ZrSi2O6 (C2/c), H interstitial; an ML model of the study of a defect (r2SCAN, against HSE06's band edges) (remark: further charges may be stable); E_form (mid-gap Fermi level, growth conditions favoring the defect) 0.94 eV
Ba4SrLiFe6W2O20 (P2_1/c), W self-interstitial, in the growth that favours it most; ML-r2SCAN with HSE06 band edges (remark: further charges may be stable); defect formation energy E^f for a mid-gap Fermi level 3.86 eV